ML estimates:

[ML-r2SCAN] Ca2NiSi3 (Pmm2): absorptive part of the interband relative permittivity at 5 eV = 7.29
[ML-r2SCAN] BaZn4Ga3 (P4/mmm): absorptive part of the interband relative permittivity at 5 eV = 4.73
[ML-r2SCAN] Ti6K2As (P-62m): absorptive part of the interband relative permittivity at 5 eV = 4.69
[ML-r2SCAN] La12AgAl3 (P4/mmm): absorptive part of the interband relative permittivity at 5 eV = 5.03
[ML-r2SCAN] Ni7Ir3 (R-3): absorptive part of the interband relative permittivity at 5 eV = 5.51
[ML-r2SCAN] BaTa2P2 (F-43m): absorptive part of the interband relative permittivity at 5 eV = 8.11
[ML-r2SCAN] CoCu2Al8 (C2/m): absorptive part of the interband relative permittivity at 5 eV = 6.06
[ML-r2SCAN+rVV10] Ba2In2Yb2As (C2/m): absorptive part of the interband relative permittivity at 5 eV = 5.07
[ML-r2SCAN+rVV10] MoNi2ZnP3 (P21/m): absorptive part of the interband relative permittivity at 5 eV = 11.3
[ML-r2SCAN+rVV10] RhInBi6 (R-3): absorptive part of the interband relative permittivity at 5 eV = 5.00
[ML-r2SCAN] Sc6RuRh5 (Cmmm): absorptive part of the interband relative permittivity at 5 eV = 14.3
[ML-r2SCAN] La2PdZn4Ga3 (P-4m2): absorptive part of the interband relative permittivity at 5 eV = 8.30
[ML-r2SCAN] Pt2Sn5 (C2/c): absorptive part of the interband relative permittivity at 5 eV = 6.79
[ML-r2SCAN] Re3Sn4 (R-3m): absorptive part of the interband relative permittivity at 5 eV = 14.6
[ML-r2SCAN] PdInGe (R-3m): absorptive part of the interband relative permittivity at 5 eV = 5.93
[ML-r2SCAN] Ti6RhTe2 (P-62m): absorptive part of the interband relative permittivity at 5 eV = 8.02
[ML-r2SCAN] Pd5Sc4Zn (P4/mmm): absorptive part of the interband relative permittivity at 5 eV = 12.7
[ML-r2SCAN] CuRh6Ag (P4/mmm): absorptive part of the interband relative permittivity at 5 eV = 4.46
[ML-r2SCAN] Cu2Ag4AlSn (R-3m): absorptive part of the interband relative permittivity at 5 eV = 4.29
[ML-r2SCAN] SrCaZnSi3 (Fmmm): absorptive part of the interband relative permittivity at 5 eV = 7.73
[ML-r2SCAN] Tl2ZnW (P63/mmc): absorptive part of the interband relative permittivity at 5 eV = 6.47
[ML-r2SCAN] La2AuIn (P4/mmm): absorptive part of the interband relative permittivity at 5 eV = 7.75
[ML-r2SCAN] Sr3Au3Ga2 (Cmcm): absorptive part of the interband relative permittivity at 5 eV = 4.97
[ML-r2SCAN] Zr5Cu4Ga (P4/mmm): absorptive part of the interband relative permittivity at 5 eV = 9.4